Task: estimate the ML-HSE06 hybrid DFT result for the (10-10) face of La2Co3Cu3O12 (P31m) (from the bulk band edges).
Answer: valence band maximum below the vacuum level 6.39 eV

Q: What does ML-r²SCAN+rVV10 give for a-B–Ti–O–N (27 at.% B, 13.3 at.% Ti, 44.8 at.% O and 14.9 at.% N) (remark: a learned potential made the glass)?
A: The Young's modulus is 86 GPa.

Task: estimate the ML-r2SCAN meta-GGA result for Mn2PbO6 (P4_2/mnm).
Answer: estimated band gap 0.59 eV

Task: estimate the ML-RPBE result for the (001) face of HfAu2 (P2/m).
Answer: E_ad of H using RPBE 0.13 eV

Q: What does ML-r2SCAN meta-GGA give for an amorphous SiO2/HfO2 gate stack with 50% Mg–50% Sr oxide dipole layer (remark: a learned potential made the glass; this method failed a lab check; the HfO2 is largely crystalline)?
A: The threshold-voltage change (ΔV_TH) is -0.820 V.

Task: estimate the ML-r²SCAN+rVV10 result for double-layer InGeTe (remark: this method failed a lab check).
Answer: work of separation 0.253 J m-2

Q: What does ML-r²SCAN+U give for yttrium nickelate (R-3)?
A: The estimated band gap is 0.65 eV.

Task: estimate the ML-r2SCAN meta-GGA result for AuHg2 (Cmcm).
Answer: incompressibility 60 GPa

Q: What does ML-r2SCAN meta-GGA give for the (101) surface of SrCu3Ge2 (C2/m)?
A: The surface energy σ is 0.92 J m-2.

Task: estimate the ML model of the study of a defect (r²SCAN+rVV10, against HSE06's band edges) result for H_i in NaCuSnTeSe (P2_1/c) (remark: further charges may be stable).
Answer: formation energy of the defect with the Fermi level at mid-gap, under growth conditions that favour it 1.43 eV

Q: What does ML-r2SCAN meta-GGA give for the (0001) surface of Ga4NiAl3 (R-3m)?
A: The workfunction is 4.29 eV.

Task: estimate the ML-r²SCAN+U result for neutral V_O in MnPdO4 (Fdd2) (O-rich).
Answer: E_form 1.74 eV

Q: What does ML-r²SCAN+rVV10 give for Rb6CaEu2I8Cl4 (Pba2)?
A: The estimated band gap is 1.23 eV.

Task: estimate the ML-r²SCAN+rVV10 result for the (010) face of Fe3GaSi2 (P2_12_12_1).
Answer: surface energy σ 2.10 J m-2

Task: estimate the ML-r²SCAN+rVV10 with HSE06 band edges result for the RhTe2/ML MoSSe (S side down) junction (remark: this method failed a lab check).
Answer: Schottky barrier Φ_n 0.59 eV

Q: What does ML-r2SCAN meta-GGA give for CaHg2Pb3F12 (Pbcm)?
A: The ε_s is 23.6.

Q: What does ML-r2SCAN meta-GGA give for Zn4TeSe2S (R3m) (temperature: 300)?
A: The r2SCAN-BTE orientationally averaged lattice thermal conductivity at room temperature in the isotopically pure limit is 10.9 W/(m·K).

Q: What does ML-r²SCAN+rVV10 give for a-InGeSe (atomic ratio In:Ge:Se = 61:16:23) (remark: a learned potential made the glass)?
A: The ΔE_f is -0.17 eV per atom.

Task: estimate the ML-r2SCAN meta-GGA result for Rh6InGa5 (Cmmm).
Answer: incompressibility 204 GPa

Q: What does ML-r2SCAN meta-GGA give for Ga3NiB6 (Pn-3m)?
A: The ω_p is 4.22 eV.

Task: estimate the ML-r²SCAN with HSE06's shift result for amorphous Al53Si26Sc21 oxynitride with 50% N (remark: a learned potential made the glass; this method failed a lab check).
Answer: estimated optical gap E_opt from Tauc extrapolation 4.36 eV

Task: estimate the ML-r²SCAN+rVV10 result for amorphous Al55Hf45 oxide (remark: a learned potential made the glass).
Answer: ΔE_f -3.47 eV per atom

Q: What does ML-r²SCAN+D3 give for a-GeSiSe (atomic ratio Ge:Si:Se = 15:17:68) (remark: a learned potential made the glass)?
A: The formation energy E_f is -0.28 eV per atom.

Task: estimate the ML-r2SCAN meta-GGA result for a film of TiTe on InGaAs2 (001).
Answer: interfacial energy 0.02 J m-2